## Ga₂Sr₅Sb₆ (Pbam), carbon on the antimony site (C_Sb)
ML-r²SCAN+rVV10 with HSE06 band edges results
remark: further charges may be stable
E_CBM - E(0/−): 0.4 eV

## CuZn₃O₉P₂ (C2/m), T = 300 K
ML-r²SCAN results
frequency at which the normalised accumulated lattice thermal conductivity reaches 50%: 54 cm-1